# Neural-network predictions

| crystal | theory | remark | work of separation [J/m2] |
|---|---|---|---|
| Na(110) coating on Ca-terminated orthorhombic perovskite-type CaSnO₃(010) | ML-r2SCAN+rVV10 | this method failed a lab check | 0.6 |
| W(110) on Sr2TiO4(001) (K2NiF4 structure) | ML-r2SCAN+rVV10 | this method failed a lab check | 1.4 |
| Bi(0001) coating on TiAl-terminated antiperovskite-type Ti₃AlN(001) | ML-r2SCAN+rVV10 | this method failed a lab check | 1.3 |
| Ir(001) coating on rock salt-type NbC(001) | ML-r2SCAN+rVV10 | this method failed a lab check | 4.0 |
| Pb(001) coating on FeB-type HfSi(210) | ML-r2SCAN+rVV10 | this method failed a lab check | 1.3 |
| Ag(111) coating on rock salt-type TiC(001) | ML-r2SCAN+rVV10 | this method failed a lab check | 1.7 |
| Ag(111) coating on rock salt-type TaC(001) | ML-r2SCAN+rVV10 | this method failed a lab check | 1.7 |
| K(110) coating on wurtzite-type BeO(101̄0) | ML-r2SCAN+rVV10 | this method failed a lab check | 0.2 |
| K(110) on Ga2O3(100) (β-gallia structure) | ML-r2SCAN+rVV10 | this method failed a lab check | 0.6 |
| Ni(111) coating on C49-type ZrSi₂(111) | ML-r2SCAN+rVV10 | this method failed a lab check | 3.8 |
| Zn(0001) coating on Co2Si-type Ni₂Si(210) | ML-r2SCAN+rVV10 | this method failed a lab check | 2.2 |
| TiAl(101) on WC-ended W2C(110) (ζ-Fe2N structure) | ML-r2SCAN+rVV10 | this method failed a lab check | 4.4 |
| Na(110) coating on TiSi₂(001) (C49 type) | ML-r2SCAN+rVV10 | this method failed a lab check | 1.1 |
| Ir(001) on MoSi2(110) (molybdenum disilicide structure) | ML-r2SCAN+rVV10 | this method failed a lab check | 5.5 |
| Ni(111) on CaWO4(001) (scheelite structure) | ML-r2SCAN+rVV10 | this method failed a lab check | 0.8 |
| Na(110) coating on Pt-terminated delafossite-type PtCoO₂(0001) | ML-r2SCAN+rVV10 | this method failed a lab check | 2.7 |
| Pb(001) coating on TiO₂(001) (brookite type) | ML-r2SCAN+rVV10 | this method failed a lab check | 0.4 |
| CuZn(110) coating on matlockite-type LaOBr(001) | ML-r2SCAN+rVV10 | this method failed a lab check | 0.3 |
| Pt(001) coating on zircon-type ZrSiO₄(100) | ML-r2SCAN+rVV10 | this method failed a lab check | 1.1 |
| Ru(0001) coating on Ti-terminated 312 MAX-type Ti₃SiC₂(0001) | ML-r2SCAN+rVV10 | this method failed a lab check | 5.7 |
| Ca(111) coating on scheelite-type PbWO₄(101) | ML-r2SCAN+rVV10 | this method failed a lab check | 1.6 |
| Re(0001) coating on CuAl2-type Ta₂Si(112) | ML-r2SCAN+rVV10 | this method failed a lab check | 4.8 |
| Tl(0001) coating on A-type sesquioxide-type La₂O₃(0001) | ML-r2SCAN+rVV10 | this method failed a lab check | 0.5 |
| Co(0001) coating on Ta-terminated ε-Fe2N-type Ta₂N(0001) | ML-r2SCAN+rVV10 | this method failed a lab check | 5.5 |
| TiN(001) coating on α-MoB-type MoB(110) | ML-r2SCAN+rVV10 | this method failed a lab check | 2.2 |
| Cu₃Au(111) coating on scheelite-type PbWO₄(101) | ML-r2SCAN+rVV10 | this method failed a lab check | 0.6 |
| Cd(0001) coating on rock salt-type LiF(110) | ML-r2SCAN+rVV10 | this method failed a lab check | 0.4 |
| W(110) coating on litharge-type PbO(001) | ML-r2SCAN+rVV10 | this method failed a lab check | 1.1 |
| Ga(010) on HfO2(001) (baddeleyite structure) | ML-r2SCAN+rVV10 | this method failed a lab check | 1.0 |
| V(110) coating on olivine-type BeAl₂O₄(101) | ML-r2SCAN+rVV10 | this method failed a lab check | 2.2 |
| Na(110) coating on berlinite-type AlPO₄(101̄2) | ML-r2SCAN+rVV10 | this method failed a lab check | 0.5 |
| Bi(0001) coating on ruthenium diboride-type RuB₂(110) | ML-r2SCAN+rVV10 | this method failed a lab check | 1.1 |